Calculated results with some random noise added

1. HfO2, F on O moving with a neighbouring V_O with charge +1, polar orthorhombic: approximate HSE06 (remark: At the highest saddle the closed shell isn't the lowest electronic state; If the spin changes on the way, to 2 unpaired electrons, the barrier in r2SCAN could be as low as 2.42 eV; If the spin changes on the way, to 2 unpaired electrons, the barrier in HSE06 could be as low as 2.57 eV; In r2SCAN, in the smaller cell, this record's own spin lies at only 1.73 eV at the highest saddle of the path with 2 unpaired electrons) long-range migration barrier (along [0 0 1]) 2.64 eV